{"compound": "sodium metaborate", "space_group": "R-3m", "method": "ML-HSE06, on the structure from r²SCAN", "ion-clamped dielectric constant from the HSE06 hybrid functional": 2.25}